ML-r²SCAN predicts that I solute in Ag at 700 K has a free energy of segregation to grain boundaries of -0.61 eV.
ML-r²SCAN predicts that Ca solute in Cu at 450 K has a free energy of segregation to grain boundaries of -1.41 eV.
ML-r²SCAN predicts that Nb solute in Co at 750 K has a free energy of segregation to grain boundaries of -0.54 eV.
ML-r²SCAN gives Nb solute in Ni at 750 K a free energy of segregation to grain boundaries of -0.61 eV.
ML-r²SCAN predicts that Ba solute in Rh at 900 K has a free energy of segregation to grain boundaries of -2.12 eV.
ML-r²SCAN gives Sn solute in Co at 750 K a free energy of segregation to grain boundaries of -0.64 eV.
ML-r²SCAN predicts that Mn dissolved in Co (hcp) at 800 K has a free energy of segregation to grain boundaries of -0.22 eV.
ML-r²SCAN gives As solute in Ni at 450 K a free energy of segregation to grain boundaries of -0.66 eV.
ML-r²SCAN gives Cd in Ir at 750 K a free energy of segregation to grain boundaries of -0.80 eV.
ML-r²SCAN predicts that Mo solute in Ti at 600 K has a free energy of segregation to grain boundaries of -0.41 eV.
ML-r²SCAN gives Pb solute in Rh at 650 K a free energy of segregation to grain boundaries of -0.87 eV.
ML-r²SCAN gives Cl solute in Au at 500 K a free energy of segregation to grain boundaries of -0.55 eV.
ML-r²SCAN gives C solute in Al at 650 K a free energy of segregation to grain boundaries of -0.47 eV.
ML-r²SCAN predicts that P solute in Co at 700 K has a free energy of segregation to grain boundaries of -0.85 eV.
ML-r²SCAN gives Hf solute in Cu at 750 K a free energy of segregation to grain boundaries of -0.83 eV.
ML-r²SCAN gives Hg solute in Pt at 600 K a free energy of segregation to grain boundaries of -0.34 eV.
ML-r²SCAN gives Be solute in Au at 500 K a free energy of segregation to grain boundaries of -0.52 eV.
ML-r²SCAN predicts that Rh solute in Cu at 550 K has a free energy of segregation to grain boundaries of -0.13 eV.
ML-r²SCAN predicts that Cd solute in Al at 650 K has a free energy of segregation to grain boundaries of -0.37 eV.
ML-r²SCAN predicts that Re in Cu at 850 K has a free energy of segregation to grain boundaries of -0.26 eV.
ML-r²SCAN predicts that H in W at 850 K has a free energy of segregation to grain boundaries of -1.37 eV.
ML-r²SCAN predicts that Li solute in Cu at 750 K has a free energy of segregation to grain boundaries of -0.23 eV.
ML-r²SCAN gives Br solute in Ta at 900 K a free energy of segregation to grain boundaries of -1.52 eV.
ML-r²SCAN gives Mn solute in Mo at 500 K a free energy of segregation to grain boundaries of -0.41 eV.
ML-r²SCAN gives Hg solute in Au at 550 K a free energy of segregation to grain boundaries of -0.27 eV.
ML-r²SCAN gives F solute in Ni at 750 K a free energy of segregation to grain boundaries of -1.43 eV.
ML-r²SCAN predicts that S solute in Ti at 650 K has a free energy of segregation to grain boundaries of -0.49 eV.
ML-r²SCAN gives Au solute in Al at 450 K a free energy of segregation to grain boundaries of -0.46 eV.
ML-r²SCAN gives Nb solute in Pt at 550 K a free energy of segregation to grain boundaries of -0.07 eV.
ML-r²SCAN gives W in Pt at 450 K a free energy of segregation to grain boundaries of -0.05 eV.
ML-r²SCAN predicts that Li solute in Pd at 550 K has a free energy of segregation to grain boundaries of -0.03 eV.
ML-r²SCAN gives Al solute in W at 800 K a free energy of segregation to grain boundaries of -0.54 eV.